Compound  Symmetry  Theory  Result
wurtzite-derived MoZn₃N₄  -  ML-HSE06 with spin-orbit coupling where it matters, averaged at 300 K, over all directions  HSE06 mean hole effective mass m_h* 1.38 m₀
CoSrO₂  #11  ML-r²SCAN+U  m_h 5.0 m₀
Ca3Y3Mn2P4O26  I4122  ML-r²SCAN+U  m_h 7.3 m₀
Sn₂Ni₂TaY  #31  ML-r2SCAN meta-GGA  m_h 1.00 m₀
NiCs₂Te₂S  #1  ML-r²SCAN+rVV10  m_h 3.4 m₀
Mn₂BaS₂  #70  ML-r2SCAN meta-GGA  m_h 1.85 m₀
PbNd2Si2S8  Cc  ML-r²SCAN, averaged at 300 K, over all directions  direction-averaged hole mass 3.4 m₀
Zr(SN2)2  Pbcn  ML-r2SCAN meta-GGA  m_h 1.10 m₀
InScSr₂S₅  #36  ML-r2SCAN meta-GGA  m_h 1.42 m₀
PaRb₃Se₄  #65  ML-r²SCAN+rVV10  m_h 1.30 m₀
BeCd₂MgSe₄  #82  ML-HSE06 with spin-orbit coupling where it matters, averaged at 300 K, over all directions  HSE06 mean hole effective mass m_h* 0.84 m₀
TaGaO₄  #2  ML-r2SCAN meta-GGA  m_h 4.7 m₀
C₁₄H₁₃P₃OS  #2  ML-r²SCAN+rVV10  m_h 8.6 m₀
Pb₂P₂S₅  #164  ML-r²SCAN+rVV10  m_h 0.79 m₀
Li2PbGeS3  R3m  ML-r2SCAN meta-GGA  m_h 0.41 m₀
CeTm2CrTe2O12  Cmc21  ML-r²SCAN+U  m_h 7.8 m₀